# Machine-learning estimates for materials that may not exist (not simulated directly)

ML-r²SCAN run on cubic Sc₆Co₂₃ (Fm3̄m) finished: interband imaginary permittivity ε″ at 0.75 eV = 65
ML-r²SCAN run on Ba4TlGa3Co10Bi2 (P4/mbm) finished: interband imaginary permittivity ε″ at 0.75 eV = 30
ML-r²SCAN run on orthorhombic Ba₃HgPd₃Au₇ (Pmm2) finished: interband imaginary permittivity ε″ at 0.75 eV = 27
ML-r²SCAN run on tetragonal BaNiAl₆ (P4/mmm) finished: interband imaginary permittivity ε″ at 0.75 eV = 41
ML-r²SCAN run on tetragonal SrRhZnSn₂ (I4̄m2) finished: interband imaginary permittivity ε″ at 0.75 eV = 29
ML-r²SCAN run on tetragonal Mo₂PdSc₃Co₂ (P4̄m2) finished: interband imaginary permittivity ε″ at 0.75 eV = 50
ML-r²SCAN run on monoclinic Ca₃Zn₂Ag₂Sn₄Bi₃ (C2/m) finished: interband imaginary permittivity ε″ at 0.75 eV = 30
ML-r²SCAN run on cubic YHfNi₃Sb₂ (Pm3̄) finished: interband imaginary permittivity ε″ at 0.75 eV = 18
ML-r²SCAN run on tetragonal Pd₆PtCu (P4/mmm) finished: interband imaginary permittivity ε″ at 0.75 eV = 73
ML-r2SCAN+rVV10 run on Sr2ZnNi3Bi4 (P-4m2) finished: interband imaginary permittivity ε″ at 0.75 eV = 35
ML-r²SCAN run on monoclinic Sc₆SbSe₃ (P2₁/m) finished: interband imaginary permittivity ε″ at 0.75 eV = 39
ML-r²SCAN run on monoclinic YAg₅Bi₃Se₅S₂ (C2/m) finished: interband imaginary permittivity ε″ at 0.75 eV = 5
ML-r²SCAN run on orthorhombic Y₂Co₂NiB₆ (Cmmm) finished: interband imaginary permittivity ε″ at 0.75 eV = 38
ML-r²SCAN run on RuRh2Pd2 (P-3m1) finished: interband imaginary permittivity ε″ at 0.75 eV = 129
ML-r²SCAN run on TaNb12Rh3 (Pmmm) finished: interband imaginary permittivity ε″ at 0.75 eV = 92
ML-r²SCAN run on cubic Na₃Co₄As₄ (I4̄3m) finished: interband imaginary permittivity ε″ at 0.75 eV = 21
ML-r²SCAN run on tetragonal Na₂CaZn (P4/mmm) finished: interband imaginary permittivity ε″ at 0.75 eV = 24
ML-r2SCAN+rVV10 run on trigonal NbPdS₃ (P3̄1m) finished: interband imaginary permittivity ε″ at 0.75 eV = 17
ML-r²SCAN run on orthorhombic Y₃Mg₂Au₃Hf (Amm2) finished: interband imaginary permittivity ε″ at 0.75 eV = 39
ML-r²SCAN run on Sr2Ni4Ga3Ge (P-4m2) finished: interband imaginary permittivity ε″ at 0.75 eV = 52
ML-r²SCAN run on orthorhombic BaMgIn₂Ga (Cmme) finished: interband imaginary permittivity ε″ at 0.75 eV = 29
ML-r²SCAN run on monoclinic SrRa₃Ge₂ (C2/m) finished: interband imaginary permittivity ε″ at 0.75 eV = 10
ML-r²SCAN run on tetragonal V₂NiAl₄ (I4/mmm) finished: interband imaginary permittivity ε″ at 0.75 eV = 29
ML-r²SCAN run on monoclinic OCuY (P2/m) finished: interband imaginary permittivity ε″ at 0.75 eV = 11
ML-r²SCAN run on Ni2SnSc2 (Pnma) finished: interband imaginary permittivity ε″ at 0.75 eV = 38
ML-r²SCAN run on orthorhombic ordered Mg₀.₅Zn₀.₅Sn (Pmmn) finished: interband imaginary permittivity ε″ at 0.75 eV = 72
ML-r²SCAN run on tetragonal Si₂Ag₃Ga (P4/mmm) finished: interband imaginary permittivity ε″ at 0.75 eV = 51
ML-r²SCAN run on tetragonal ordered Mg₂.₅Zn₀.₅Au (I4/mcm) finished: interband imaginary permittivity ε″ at 0.75 eV = 98
ML-r²SCAN run on monoclinic SmAl₂B₂ (Cm) finished: interband imaginary permittivity ε″ at 0.75 eV = 28
ML-r²SCAN run on cubic WFeVGa (F4̄3m) finished: interband imaginary permittivity ε″ at 0.75 eV = 31
ML-r²SCAN run on orthorhombic La₃Pt₅Si (Imma) finished: interband imaginary permittivity ε″ at 0.75 eV = 46
ML-r²SCAN run on BaPt4Ga2 (P42/mnm) finished: interband imaginary permittivity ε″ at 0.75 eV = 26